Values estimated by a neural network for known or invented materials.

We ran ML-r2SCAN on tetragonal Y₃MgIn₂ intermetallic [P4/mmm] and found that its predicted band gap is 0.00 eV.
We ran ML-r2SCAN+rVV10 on a-Sn₀.₆Ge₀.₄O₂ (remark: a learned potential made the glass) and found that its density is 5.64 g/cm³.
When F on O's site in MgHf2O5 [Cmcm] is calculated with ML-r2SCAN with HSE06 band edges (remark: further charges may be stable), the transition level above valence band (+1/0) is 5.60 eV.
We ran ML-r2SCAN+rVV10 on Cs2NaGdH4F2 [Imm2] and found that its hole mass is 1.30 m_e.
We ran ML-r2SCAN on Tl2Zr3S6 [C2/m] and found that its formation energy is -1.50 eV/atom.
We ran ML-r2SCAN on cubic tantalum chromium boride (Ta₅Cr₅B₆) [Pm-3n] and found that its predicted band gap is 0.00 eV.
When the titanium (0001)/1L molybdenum disulfide contact is calculated with ML-r2SCAN+rVV10, the unrelaxed work of separation is 2.98 J/m².
When I4/mmm SnF4(001) on P-31m CdAs2O6(10-12) is calculated with ML-r2SCAN+rVV10 with HSE06 band edges, the valence offset (film less substrate) is -2.68 eV.